In place of calculations or measurements, all entries below give a machine-learned model's estimate of what the named method would yield. Some random noise has been added.

Next is the nearest-neighbour pair of substitutional Si on the S site and a single H atom replacing S in 1L-WS2, where ML-estimated hybrid DFT (HSE06) puts the defect binding energy (pair and separate parts all uncharged, positive means bound) at 1.03 eV.
For reference, the ML-estimated r2SCAN+rVV10 work of separation for the Sn(100)/Pd2Si(11-21) interface after the addition of C impurities at 1.2e15 cm⁻² (remark: this method has passed no lab check, and failed one on pairs that react) is 1.33 J/m^2.
Entry for substitutional Ga sitting between the ZrAg (relaxed from COD 1509569) film and the Si(001) surface (remark: an idealized interface): ML-estimated DFT (r2SCAN) interfacial dopant segregation energy = -1.3 eV.
Applied to a Ni–Li defect pair (Ni<sub>i</sub>–Li<sub>i</sub>) in diamond-cubic germanium, ML-estimated hybrid DFT (HSE06) gives the binding energy of the complex (neutral defects, > 0 is attractive) as 0.9 eV.
We consider Cr on Ge's site next to Te on Ge's site in diamond-cubic Ge (Fd-3m), for which the ML-estimated hybrid DFT (HSE06) binding energy (positive if they attract) (between neutral defects) is 1.9 eV.
In the ML-estimated DFT (r2SCAN) description of an interstitial Mn atom at the plane of contact between PtSi and SiGe(110) (remark: an idealized interface), the energy of segregation (dopant at the optimal interface site minus dopant in the semiconductor) is -1.60 eV.
Turning to the (V<sub>O</sub>–O<sub>i</sub>) defect complex in monoclinic ordered Hf<sub>0.5</sub>Zr<sub>0.5</sub>O<sub>2</sub> (#7, an ordered alloy), the ML-estimated hybrid DFT (HSE06) pair binding energy (neutral pair from neutral constituents, positive means attraction) amounts to about 7.6 eV.
The short answer is that the ML-estimated hybrid DFT (HSE06) interstitial trapping energy (energy before capture minus energy after, neutral charge states throughout) for the complex formed when an extra Cu atom between lattice sites joins a single In3V defect in diamond cubic elemental silicon (Fd3̄m) is 1.8 eV.
If you need the binding energy (positive if they attract) (between neutral defects) for a pair made of a N interstitial defect and a Hf interstitial defect in diamond-cubic Ge (Fd-3m, cubic), ML-estimated hybrid DFT (HSE06) gives about 2.62 eV.
Modelling a film of Pb(111) on baddeleyite-type ZrO2(-111) with an amount of S equivalent to 1.42 ML at the interface (remark: not checked against measurements) with ML-estimated DFT (r2SCAN), one finds that the work of separation after relaxation is about 0.0 J/m^2.
Using ML-estimated DFT (r2SCAN), we find that the separation energy per unit area (after relaxation, impurity kept on the side that minimizes the energy) for Na(110)/N-ended ε-TaN-type TaN(11-21) with 2.9 atoms of Mg per square nanometre between film and substrate (remark: not checked against measurements) is about 0.7 J/m^2.
Our ML-estimated DFT (r2SCAN) estimate of the relaxed work of separation (impurity left on the energetically preferred surface) for the CuPd(110)/PtCoO2(01-12) interface with S impurities at 7.7e14 cm⁻² (remark: not checked against measurements) is 0.9 J/m^2.
We report the ML-estimated r2SCAN+rVV10 relaxed film-substrate work of separation for Zn(0001) on rutile-type TiO2(110) with S at a dose of 1.2e15 cm^-2 trapped beneath the film (remark: this method failed a lab check: a work of adhesion's change between two substrates) as 0.8 J/m^2.
We consider Se at a site normally held by Si at the interface of Zr3In on Si(001) (remark: an idealized interface), for which the ML-estimated DFT (r2SCAN) interfacial segregation energy is -3.3 eV.
Method: ML-estimated hybrid DFT (HSE06); property: pairing energy (neutral defects, isolated defects minus complex); structure: a S substitutional neighboring the Mn interstitial in Si-I; value: 1.09 eV.
